formula	symmetry	case	method	remark	result
amorphous P12Ge16Te72	-	-	ML-r²SCAN+rVV10	a learned potential made the glass	density ρ 5.27 g/cc
(11-1)-oriented Ga₂NiTe₄ surface	P1, No. 1	-	ML-r²SCAN+rVV10	-	E_vac − E_F 5.00 eV
KCu2NbSe4	Ama2	F on Se's site	ML-r²SCAN+rVV10 with HSE06 band edges	further charges may be stable	ε(0/+) − E_v 1.34 eV
double-layer Nb₂Te₆I	-	-	ML-r²SCAN+rVV10	this method failed a lab check	reversible work of separation per unit interface area 0.309 J m-2
Sr4SiI4	C2/m	-	ML-r²SCAN+rVV10	-	effective mass (holes) 1.04 m_0
a-Si₀.₆₆Sr₀.₂₈Al₀.₀₆O₀.₈₈N₀.₅₄	-	-	ML-r²SCAN with HSE06's shift	a learned potential made the glass; this method failed a lab check	estimated Tauc gap 5.03 eV
CuLu₃O₆	P-1, No. 2	neutral O monovacancy, O-rich	ML-r²SCAN	-	formation energy 2.16 eV
AgO₆Se₂Sr	C2/c, No. 15	at 300 K	ML-r²SCAN	-	lattice thermal conductivity without isotope scattering 2.06 W/m·K
LuO₆Sb₃	P2₁2₁2, No. 18	-	ML-HSE06 with spin-orbit coupling where it matters, over all directions	-	conduction-band effective mass 0.91 m_0
Y2In2Se5	P3m1	(11-20) surface, from the bulk band edges	ML-HSE	-	VBM depth below vacuum 4.94 eV
As₂Hf₃Se₉	P31m, No. 157	-	ML-HSE	-	estimated E_g 1.28 eV
GeO₁₄Ta₂Ti₄	C2/c, No. 15	-	ML-HSE	-	estimated E_g 2.87 eV
GaGeTe₃	R3m, No. 160	-	ML-r²SCAN	-	E_form -0.14 eV atom⁻¹
Sr8NiCu2	C2/m	-	ML-r²SCAN	-	electrical resistivity at 300 K 49 μΩ-cm
(010)-oriented Au₃CuSc₄Zn₁₆ surface	Immm, No. 71	-	ML-r²SCAN	-	E_vac − E_F 4.21 eV
interface between Au(001) and OsB₂(110) (ruthenium diboride type)	-	-	ML-r²SCAN+rVV10	this method failed a lab check	interfacial cleavage energy 2.74 J m-2